To the reader: each result here is what a machine-learned model estimates the named functional would give, not a calculation or measurement. Some random noise has been added.

ML-HSE06 predicts the pair binding energy for Na at an interstitial site and the F_C substitutional defect in adjacent positions in the SiC (F-43m) lattice (remark: all defects neutral) to be about 3.00 eV.
System: an empty Ge lattice site and Mg at a site normally held by Ge in adjacent positions in the SiGe (F-43m) lattice; functional: ML-HSE06; binding energy (neutral pair relative to its separate neutral parts, positive if bound): about 2.45 eV.
With the ML-HSE06 functional, the complex binding energy (sum of the two neutral formation energies minus that of the neutral pair) for Ba on a host lattice site adjacent to one Au atom in an interstitial position in germanium works out to 2.1 eV.
Result for SiGe, ordered as zinc blende (the real alloy is random) containing one O atom in place of a host Ge atom and one Pd atom in an interstitial position as nearest neighbours, ML-HSE06 level, binding energy (neutral pair relative to its separate neutral parts, positive if bound): 1.9 eV.
The ML-HSE06 value of the defect-pair binding energy for an interstitial B atom as a nearest neighbour of the Sc_Mo substitutional defect in bulk 2H-MoS2 (remark: all defects neutral) is 2.3 eV.
